Output of a DFT surrogate for real and hypothetical materials.

With ML-DFT (r2SCAN), we obtain for monoclinic C16H15ClN4O2 (P2, monoclinic) a highest LO phonon frequency at Γ of 3412 cm⁻¹.

Calculations on SrTiO3 (P-1) with ML-r2SCAN+U yield a highest LO phonon frequency at Γ of 904 cm⁻¹.

With ML-r2SCAN+rVV10, we obtain for monoclinic Cu3NbS2Se2 (P21/m, monoclinic) a highest LO phonon frequency at Γ of 434 cm⁻¹.

With ML-DFT (r2SCAN), we obtain for SrBVO5 (P3121) a highest LO phonon frequency at Γ of 1160 cm⁻¹.

Calculations on orthorhombic AsK2NaO4 (Cmc21, orthorhombic) with ML-DFT (r2SCAN) yield a highest LO phonon frequency at Γ of 867 cm⁻¹.

With ML-DFT (r2SCAN), we obtain for LuSF (P4/nmm) a highest LO phonon frequency at Γ of 437 cm⁻¹.

Calculations on monoclinic F8MgRh2 (P21/c, monoclinic) with ML-DFT (r2SCAN) yield a highest LO phonon frequency at Γ of 660 cm⁻¹.

With ML-DFT (r2SCAN), we obtain for monoclinic Be2PdSSe2 (P21/c, monoclinic) a highest LO phonon frequency at Γ of 592 cm⁻¹.

Calculations on trigonal CsF6GaPb (P312, trigonal) with ML-DFT (r2SCAN) yield a highest LO phonon frequency at Γ of 508 cm⁻¹.

Calculations on tetragonal Ba10Hf16O45Pd8S (I4/m, tetragonal) with ML-DFT (r2SCAN) yield a highest LO phonon frequency at Γ of 766 cm⁻¹.

Calculations on orthorhombic O2P (Pnma, orthorhombic) with ML-r2SCAN+rVV10 yield a highest LO phonon frequency at Γ of 1349 cm⁻¹.

With ML-DFT (r2SCAN), we obtain for orthorhombic cesium zirconate (Pnma, orthorhombic) a highest LO phonon frequency at Γ of 741 cm⁻¹.

With ML-DFT (r2SCAN), we obtain for rhombohedral IMg3O6 (R-3, rhombohedral) a highest LO phonon frequency at Γ of 758 cm⁻¹.

Calculations on orthorhombic Al4InP5 (Imm2, orthorhombic) with ML-DFT (r2SCAN) yield a highest LO phonon frequency at Γ of 488 cm⁻¹.

Calculations on Fe11O15N (P1) with ML-DFT (r2SCAN) yield a highest LO phonon frequency at Γ of 782 cm⁻¹.

Calculations on Sc2CrO5 (Cm) with ML-r2SCAN+U yield a highest LO phonon frequency at Γ of 817 cm⁻¹.

Calculations on rhombohedral CsSe2Y (R-3m, rhombohedral) with ML-r2SCAN+rVV10 yield a highest LO phonon frequency at Γ of 224 cm⁻¹.

With ML-DFT (r2SCAN), we obtain for monoclinic As2O15Ta3V (C2/c, monoclinic) a highest LO phonon frequency at Γ of 1059 cm⁻¹.

Calculations on tetragonal BaIn2Te4 (P4/nbm, tetragonal) with ML-r2SCAN+rVV10 yield a highest LO phonon frequency at Γ of 195 cm⁻¹.

With ML-DFT (r2SCAN), we obtain for Ca3Ti2Bi4As4O23 (C2) a highest LO phonon frequency at Γ of 871 cm⁻¹.

Calculations on AgZn2AlTe4 (I-42m) with ML-r2SCAN+rVV10 yield a highest LO phonon frequency at Γ of 326 cm⁻¹.

Calculations on rhombohedral Li2O6TiW (R3, rhombohedral) with ML-DFT (r2SCAN) yield a highest LO phonon frequency at Γ of 914 cm⁻¹.

Calculations on monoclinic O4TeZn (C2/c, monoclinic) with ML-DFT (r2SCAN) yield a highest LO phonon frequency at Γ of 805 cm⁻¹.

Calculations on triclinic Au2BeF10Mg (P-1, triclinic) with ML-DFT (r2SCAN) yield a highest LO phonon frequency at Γ of 871 cm⁻¹.

With ML-DFT (r2SCAN), we obtain for Li2Mn3S4 (P2/c) a highest LO phonon frequency at Γ of 396 cm⁻¹.

With ML-DFT (r2SCAN), we obtain for orthorhombic IrNdS3 (Pnma, orthorhombic) a highest LO phonon frequency at Γ of 371 cm⁻¹.

With ML-DFT (r2SCAN), we obtain for Cs2LiNbO4 (Cmc21) a highest LO phonon frequency at Γ of 859 cm⁻¹.

With ML-r2SCAN+rVV10, we obtain for monoclinic C6H6N4Bi2 (P21/c, monoclinic) a highest LO phonon frequency at Γ of 3434 cm⁻¹.

Calculations on monoclinic F7K3Mo (Cm, monoclinic) with ML-r2SCAN+U yield a highest LO phonon frequency at Γ of 587 cm⁻¹.

Calculations on monoclinic MoNa2O6Sn (P21/c, monoclinic) with ML-DFT (r2SCAN) yield a highest LO phonon frequency at Γ of 855 cm⁻¹.

Calculations on orthorhombic MgNi3O4 (I212121, orthorhombic) with ML-DFT (r2SCAN) yield a highest LO phonon frequency at Γ of 606 cm⁻¹.

With ML-DFT (r2SCAN), we obtain for monoclinic O5SbV (C2/c, monoclinic) a highest LO phonon frequency at Γ of 1025 cm⁻¹.